# Learned estimates of DFT results for real and hypothetical materials (not first-principles results)

C₁₆H₁₇NO₅ (P1̄, #2), (1̄11) slab, from the bulk band edges by ML-HSE06 hybrid DFT => IP 6.00 eV
MgPdZnIn (Pmmm, #47) by ML-r2SCAN meta-GGA => modulus of elasticity in shear 28.9 GPa